Output of a DFT surrogate for possibly hypothetical materials (not calculations).

Ca(111)/MoN(0001) was studied in ML-r²SCAN+rVV10 (remark: this method failed a lab check), where its work of interfacial separation per unit area equals 3.11 J/m2. Within ML-r²SCAN+rVV10, Mo(110) on SnO2(110) (rutile structure) (remark: this method failed a lab check) is found to have a work of interfacial separation per unit area of 2.62 J/m2. Ga(010)/NbSi₂(0001) was studied in ML-r²SCAN+rVV10 (remark: this method failed a lab check), where its work of interfacial separation per unit area equals 2.41 J/m2. Ni(001)/TiSi-terminated Ti₅Si₃(101̄1) was studied in ML-r²SCAN+rVV10 (remark: this method failed a lab check), where its work of interfacial separation per unit area equals 4.41 J/m2. AgMg(110) on YTaO4(010) (M′-fergusonite structure) was studied in ML-r²SCAN+rVV10 (remark: this method failed a lab check), where its work of interfacial separation per unit area equals 0.67 J/m2. Co(0001) on CaF2(111) (fluorite structure) was studied in ML-r²SCAN+rVV10 (remark: this method failed a lab check), where its work of interfacial separation per unit area equals 0.48 J/m2. CuPd(110)/CaO(001) was studied in ML-r²SCAN+rVV10 (remark: this method failed a lab check), where its work of interfacial separation per unit area equals 1.11 J/m2. Within ML-r²SCAN+rVV10, Cu(001)/anatase-structured TiO₂(001) (remark: this method failed a lab check) is found to have a work of interfacial separation per unit area of 1.20 J/m2. Within ML-r²SCAN+rVV10, Sn(100) on Si-ended W5Si3(110) (W5Si3 structure) (remark: this method failed a lab check) is found to have a work of interfacial separation per unit area of 1.44 J/m2. Within ML-r²SCAN+rVV10, Nb(110) on NbB(111) (CrB structure) (remark: this method failed a lab check) is found to have a work of interfacial separation per unit area of 4.72 J/m2. Within ML-r²SCAN+rVV10, Cu(111)/BeO(112̄0) (remark: this method failed a lab check) is found to have a work of interfacial separation per unit area of 0.64 J/m2. Within ML-r²SCAN+rVV10, CuZn(110)/Al-terminated Nb₂AlC(0001) (remark: this method failed a lab check) is found to have a work of interfacial separation per unit area of 3.03 J/m2.